These calculated values have been blurred a little, so none is exact.

When PdCu on H-terminated diamond(111) (remark: this method failed its lab check) is treated with approximate r2SCAN with HSE06 band edges, the hole barrier is about 0.67 eV.
Method: approximate HSE; property: binding energy (positive if they attract) (between neutral defects); structure: the (Al<sub>Hf</sub>–Lu<sub>Hf</sub>) defect complex in m-HfO<sub>2</sub> (remark: the host may rearrange around Al_Hf–Lu_Hf(0)); value: about 1.3 eV.
For the metastable transition level above valence band (+1/0) for the (C<sub>O</sub>–C<sub>O</sub>) defect complex in low quartz (SiO<sub>2</sub>), the approximate HSE value is about 2.1 eV.
Turning to N dissolved in Ti at 800 K, the approximate r²SCAN segregation energy at the deepest site amounts to -0.5 eV.
For a system consisting of Be on Ga's site next to In on Ga's site in wurtzite GaN (P63mc), the approximate HSE binding energy (positive if they attract) (between neutral defects) is about 0.44 eV.
For a system consisting of InSb<sub>0.25</sub>As<sub>0.75</sub>/Ga<sub>0.875</sub>In<sub>0.125</sub>Sb on InAs(001), the approximate HSE06 with spin–orbit coupling hole barrier from the first layer into the second is about -0.29 eV.
The approximate PBE0 result for the transition level above valence band (-1/-2) of the (Mg<sub>Hf</sub>–V<sub>O</sub>) defect complex in ordered Hf<sub>0.5</sub>Zr<sub>0.5</sub>O<sub>2</sub> (Pc, an ordered alloy) is about 4.8 eV.
Our approximate r²SCAN estimate of the unrelaxed work of separation for a-Al<sub>2</sub>O<sub>3</sub> covered by crystalline Mo<sub>3</sub>VC<sub>4</sub> (remark: a learned potential made the glass) is 0.7 J/m².
Going by approximate r2SCAN+rVV10 with HSE06 band edges, the conduction offset (film less substrate) for the Li<sub>2</sub>O(111)/NdBO<sub>3</sub>(011) heterointerface (remark: 4f levels left out) should be 0.58 eV.
At the approximate HSE level, the partition energy (inside AlAs less inside GaAs) for an interstitial fluorine atom at the interface of AlAs grown on (001)-oriented GaAs (1.56×10¹⁴ per cm²) is -0.65 eV.
Question: For monolayer antimonene supported on Pt(110) (remark: the sheet didn't stay whole; this method failed a lab check: a barrier's change between two contacts, against spectra), what is the electron barrier in approximate r2SCAN+rVV10 with HSE06 band edges? Answer: 0.67 eV.
